Estimates for ideal, clean interfaces

Formula; Method; Remark; Result
tetragonal Gd₂BiO₂(001) on cubic YbIn(100); surrogate r2SCAN+rVV10; -; work of separation per unit area 2.63 J/m²
orthorhombic CaAg(010) on hexagonal SrPd₅(0001); surrogate r2SCAN+rVV10; -; work of separation per unit area 3.08 J/m²
Mg(0001) on NiSi2(110) (fluorite structure); surrogate r2SCAN+rVV10; this method has passed no lab check, and failed one on pairs that react; interface separation energy 1.79 J/m²
orthorhombic SrNbO₃(010) on cubic Rh₂P(110); surrogate r2SCAN+rVV10; -; work of separation per unit area 2.23 J/m²
hexagonal PbI₂(0001) [4H polytype] on monoclinic ZrMo₂O₈(20-1); surrogate r2SCAN+rVV10; -; work of separation per unit area 0.28 J/m²
tetragonal NbAs(101) on orthorhombic TiB(001); surrogate r2SCAN+rVV10; -; work of separation per unit area 4.32 J/m²
rhombohedral Bi₃Se₄(0001) on cubic Mg₂Si(111); surrogate r2SCAN+rVV10; this method failed a lab check: work of separation; work of separation per unit area 0.73 J/m²
P-3m1 SnSe2(0001) on I-42d ZnCN2(110); surrogate r2SCAN+rVV10; -; work of separation per unit area 0.28 J/m²
orthorhombic Ta₅B₆(010) on tetragonal SnO(001); surrogate r2SCAN+rVV10; this method failed a lab check: work of separation; work of separation per unit area 1.39 J/m²
hexagonal MoS₂(0001) on monoclinic Ag₂SiS₃(10-1); surrogate r2SCAN+rVV10; -; work of separation per unit area 0.22 J/m²
Pm-3m Sr3SnO(100) on Pm-3m TbHg(110); surrogate r2SCAN+rVV10; -; work of separation per unit area 1.45 J/m²
trigonal SiO₂(10-10) on orthorhombic SnWO₄(010); surrogate r2SCAN+rVV10; -; work of separation per unit area 1.8 J/m²
rhombohedral RbSmO₂(10-14) on cubic InAs(110); surrogate r2SCAN+rVV10; -; work of separation per unit area 0.55 J/m²
tetragonal WB(001) on orthorhombic FeAl₃Si₂(100); surrogate r2SCAN+rVV10; -; work of separation per unit area 2.99 J/m²
orthorhombic NiSi(001) on cubic Cr₃Si(100); surrogate r2SCAN+rVV10; -; work of separation per unit area 4.04 J/m²
cubic YZn(110) on orthorhombic Ag₃Sn(100); surrogate r2SCAN+rVV10; -; work of separation per unit area 2.12 J/m²
P63/mmc Tm(10-10) on P63/mmc Ta2GaC(0001); surrogate r2SCAN+rVV10; -; work of separation per unit area 3.7 J/m²
Rh(111) on ThO2(110) (fluorite structure); surrogate r2SCAN+rVV10; this method failed a lab check: a work of adhesion's change between two substrates; interface separation energy 1.38 J/m²
cubic Rh(100) on hexagonal LaZn₅(11-21); surrogate r2SCAN+rVV10; -; work of separation per unit area 4.21 J/m²
rhenium trioxide-structured ReO₃(110)–Pb(001) interface; surrogate r2SCAN+rVV10; this method has passed no lab check, and failed one on pairs that react; interface separation energy 0.55 J/m²
C2/m Pt3Si(10-1) on Fm-3m PrH2(110); surrogate r2SCAN+rVV10; -; work of separation per unit area 2.61 J/m²
tetragonal BaWO₄(001) on cubic Cu₃VSe₄(100); surrogate r2SCAN+rVV10; -; work of separation per unit area 0.64 J/m²
cubic Nb₃Au(100) on cubic TiRu(110); surrogate r2SCAN+rVV10; -; work of separation per unit area 4.35 J/m²
cubic YRh₂(110) on tetragonal Sn(101); surrogate r2SCAN+rVV10; -; work of separation per unit area 3.12 J/m²